formula; symmetry; functional; smallest principal value of unscreened ħω_p [eV]
InNbRh2; Aea2, no. 41; ML-DFT-r2SCAN; 2.7
Co9ZnPa2B4C; P-6m2, no. 187; ML-DFT-r2SCAN; 1.8
Rh6Zn6Nb3Dy; Pmmn, no. 59; ML-DFT-r2SCAN; 2.2
HoSnZn; P2/m; ML-DFT-r2SCAN; 2.3
Pd9Ti2Zr; P4/mmm, no. 123; ML-DFT-r2SCAN; 1.9
Sn6Ta6Be; P6/mmm, no. 191; ML-DFT-r2SCAN; 2.6
SnIn2Ca2; C2/c, no. 15; ML-DFT-r2SCAN; 2.4
Ir4CuGa3Ti5Y3; P4/mmm, no. 123; ML-DFT-r2SCAN; 1.7
BiAlAu2; P2_1/m, no. 11; ML-DFT-r2SCAN; 5.3
Y3ZnIr4Sr2; P-4m2, no. 115; ML-DFT-r2SCAN; 2.4
Ag4SrSb2; R-3m, no. 166; ML-DFT-r2SCAN; 1.9
CaPt2SiAs; I4mm; ML-DFT-r2SCAN; 4.0
Ni3GeS5; Pbca, no. 61; ML-r2SCAN+rVV10; 1.0
GaIrGe; P4mm, no. 99; ML-DFT-r2SCAN; 5.1
Au2Ga2La3Si4; Immm, no. 71; ML-DFT-r2SCAN; 2.5
Nb3Mn10ZrSi3; P-1, no. 2; ML-DFT-r2SCAN; 1.4
Ir2Mg2P; P4/mbm, no. 127; ML-DFT-r2SCAN; 3.8
Zn4Al6Mg2La; Cmcm, no. 63; ML-DFT-r2SCAN; 3.5
Pd3PtY; I4mm, no. 107; ML-DFT-r2SCAN; 3.7
AlSnIr2; I4/mmm, no. 139; ML-DFT-r2SCAN; 4.7
InZnPt2; P4/mmm, no. 123; ML-DFT-r2SCAN; 6.1
Ba6Ir5In; P2/m; ML-DFT-r2SCAN; 1.5
La3Co10Si6Ni5; Immm, no. 71; ML-DFT-r2SCAN; 1.8
Co2Pt7Y3; R-3m, no. 166; ML-DFT-r2SCAN; 2.3
Hf8C3Sb2N3; P-3m1, no. 164; ML-DFT-r2SCAN; 2.8
FeYb2Ge; R3m, no. 160; ML-r2SCAN+rVV10; 1.2
Pt3Ir2Cu4; C2/m, no. 12; ML-DFT-r2SCAN; 3.0
MnPtRh2; P4/mmm, no. 123; ML-DFT-r2SCAN; 5.1
MgInAg2Pd3; R-3m; ML-DFT-r2SCAN; 5.7
Cu4TiGeAs2Se4; P2/m, no. 10; ML-DFT-r2SCAN; 1.2
BiInCa2As; P2_1/m, no. 11; ML-r2SCAN+rVV10; 0.8
Ca2H5; I4_1/amd, no. 141; ML-DFT-r2SCAN; 1.1